# Surrogate-model predictions for materials that may not exist (not first-principles results)

ML-r2SCAN gives PbGa2O4 (P21) (temperature: 300) an isotope-pure κ_ph at T = 300 K, averaged over directions (BTE, r2SCAN) of 1.2 W m⁻¹ K⁻¹.

ML-r2SCAN predicts that a-ZrO2 with a MnIn3 metal gate (remark: a learned potential made the glass) has a work per unit area to separate the interface without relaxation of 0.5 J/m².